Ba₂Zr₅O₉ (P4/mmm)
functional: ML-hybrid DFT (HSE06)
estimated band gap: 0.00 eV

Pt2GeO6 (Pnn2), (310) surface
functional: ML-DFT (r2SCAN)
surface energy: 1.61 J/m2

La3ScO6 (Cmc21), O vacancy
functional: ML-hybrid DFT (HSE06)
remark: further charges may be stable
transition level above valence band (+1/0): 4.50 eV

Ti2VIr (Ama2), (100) surface
functional: ML-RPBE
adsorption energy of H by RPBE: -0.91 eV

AgCuZnF₆ (C2/c)
functional: ML-r2SCAN+U
estimated band gap: 0.75 eV

Fe2Al3Te2 (P2/m), Te migration by the vacancy mechanism, path: the easiest
functional: ML-r2SCAN on a learned potential's paths
migration barrier: 1.18 eV

non-crystalline Hf₀.₈Ge₀.₂O₁.₀₈N₀.₆₁
functional: ML-DFT (r2SCAN)
remark: a learned potential made the glass
static dielectric constant: 20.5

monolayer PdS₂/Bi(01-12)
functional: ML-r2SCAN+rVV10
unrelaxed work of separation: 0.37 J/m²

Y₂AsSe(210) surface (I4₁/amd)
functional: an ML model of the study of adsorption in HSE06 (starting from r2SCAN's structures)
adsorption energy of OH by HSE06: -1.21 eV

non-crystalline Y₂O₃-Al₂O₃ (43 mol% Al₂O₃, balance Y₂O₃)
functional: ML-DFT (r2SCAN)
remark: a learned potential made the glass
static dielectric constant: 14.4

Tl2MgI4 (P4/mmm)
functional: ML-hybrid DFT (HSE06)
estimated band gap: 2.97 eV

monolayer WSi₂N₄/ZrN(100)
functional: ML-r2SCAN+rVV10
unrelaxed work of separation: 0.61 J/m²

C₁₃H₉Cl₂N₅O₂S (P-1)
functional: ML-hybrid DFT (HSE06)
estimated band gap: 3.48 eV

α-Ga₂O₃(0001) with a Ti₃Sb overlayer
functional: ML-r2SCAN with HSE06 band edges
remark: this method failed a lab check
electron barrier: -0.06 eV

Ba₃Mg₅As₂SeF₈ (Imm2)
functional: ML-DFT (r2SCAN)
electronic permittivity: 4.04

Cd(0001) on WO3(−101) (monoclinic tungsten trioxide structure)
functional: ML-r2SCAN+rVV10 with HSE06 band edges
electron barrier: 0.09 eV

NiMo₂(110) surface (I4/mcm)
functional: ML-DFT (r2SCAN)
work function: 4.30 eV

B₂SbAs (P-4m2), one arsenic and one antimony atom with their lattice sites swapped, charge: 0
functional: ML-r2SCAN+rVV10
energy to exchange two nearby atoms: -0.23 eV

Ta₂VSn₂S₁₀ (P-3m1)
functional: ML-hybrid DFT (HSE06)
estimated band gap: 0.15 eV

RaMnH₉ (P6₃/mmc)
functional: ML-r2SCANh
estimated band gap: 4.42 eV

non-crystalline ZrO₂-Ta₂O₅ (molar ratio 71:29)
functional: ML-r2SCAN with HSE06's shift
remark: a learned potential made the glass; this method failed a lab check
estimated Tauc gap: 4.81 eV

Re (P63/mmc), dilute Ca solute
functional: ML-DFT (r2SCAN)
heat of solution from its element: 3.82 eV

V₈ScN₄ (P6₃/mmc)
functional: ML-DFT (PBEsol)
resistivity at 300 K: 58 μΩ cm

Y3Ga5O12 (Ia-3d), interstitial Na
functional: an ML model of the study of a defect (r2SCAN, against HSE06's band edges, with one trapped carrier's self-interaction removed)
remark: further charges may be stable
defect's formation energy in mid-gap, under the growth that favours it: 2.14 eV